# Predictions of a model fitted to DFT for possibly hypothetical materials (not calculations)

ML-r2SCAN+rVV10 and HSE06 predicts that SnSeCl2 (I41md) has a static permittivity of 6.44.
ML-r2SCAN+rVV10 on a learned potential's paths predicts that Sr vacancy hopping in Sr5Sn2As6 (Pbam) (ion charge: 2, path: the easiest) has a migration barrier of 0.67 eV.
ML-HSE06 with spin-orbit coupling where it matters, averaged at 300 K, over all directions predicts that MgIn2GeN4 (Pmn21) (carriers: holes) has a mean hole mass in HSE06 of 1.29 mₑ.
ML-r2SCAN+rVV10 gives amorphous Si-Al-O-N (cation ratio Si:Al = 86:14, N/(N+O) = 0.77) (remark: a learned potential made the glass) a density of 2.96 g/cm³.
ML-r²SCAN gives TaNS (P213) (temperature: 300) a mean lattice thermal conductivity with one isotope of each element at 300 K by the Boltzmann equation in r2SCAN of 16.3 W/(m K).
ML-r²SCAN predicts that NiPd3Cu4 (Immm) has a shear modulus of 55 GPa.
ML-r2SCAN+rVV10 predicts that cubic Mo3Si(110) on a ferroelectric orthorhombic HfO2(100) substrate (remark: this method failed a lab check) has a work of separation of 2.39 J/m².
ML-r²SCAN predicts that the (112) face of Mg2Sn5O12 (C2/m) has an ionization energy of 7.16 eV.
ML-r²SCAN gives Ba4CuSe4O2 (P1) a static permittivity of 14.9.
ML-HSE06 + SOC gives the CdSe/Zn0.125Cd0.5625Mg0.3125Se heterojunction (substrate: CdS0.125Te0.875(001)) (remark: this method failed a lab check) an electron barrier from the first layer into the second of 0.38 eV.
ML-r²SCAN gives Nd2Fe2Ge2C (C2/m) a bulk modulus of 91 GPa.
ML-r²SCAN gives MoP on an AlP(110) substrate an interface energy of 1.61 J/m².
ML-r2SCAN+rVV10 with HSE06 band edges gives hexagonal V2AlC(0001) on a rhombohedral MgPSe3(0001) substrate (remark: this method failed a lab check) an electron barrier of 1.83 eV.
ML-r2SCAN+rVV10 gives CuInCl4 (I-4) an energy of formation of -1.09 eV/atom.
ML-HSE gives amorphous Si–As–Se (28 at.% Si, 41 at.% As and 31 at.% Se) (remark: a learned potential made the glass) a predicted gap without tail states of 2.18 eV.
ML-r²SCAN gives Ca3Ir4Si4 (Immm) a bulk modulus of 134 GPa.